Cl4 Co5 O11 Te4 [P-1]; ML-r2SCAN+U; shear modulus G 22 GPa
LiBi2Al2As3Se2 [I-4m2]; ML-r2SCAN+rVV10; shear modulus G 21 GPa
Mg7Ca2Mn7O16 (magnesium calcium manganese oxide) [P-42m]; ML-r2SCAN+U; shear modulus G 85 GPa
NdCr4Ni4Bi3O20 [Pbca]; ML-r2SCAN+U; shear modulus G 67 GPa